| crystal | functional | unrelaxed work of separation [J/m²] |
|---|---|---|
| 1L MoSi2N4 on a Td-MoTe2 electrode | ML-r2SCAN+rVV10 | 0.27 |